According to ML-DFT (r2SCAN), Ba2HoRuO6 [Fm-3m] has a bulk modulus of 154 GPa.